ML estimates for materials that may not exist.

- C11H10O5 [P21]: ML-r2SCAN+rVV10 electron band mass 7.9 m₀
- Hf5Zr [No. 123], paired Hf-on-Zr and Zr-on-Hf antisites, charge: 0: ML-r2SCAN meta-GGA defect formation energy E_form of a closely spaced antisite pair 0.01 eV
- Mg5Ni6Sc [No. 11]: ML-r2SCAN meta-GGA ωp 4.13 eV
- AlLu3O6 (103) surface [No. 11]: ML-DFT (PBEsol) surface energy γ 1.25 J/m2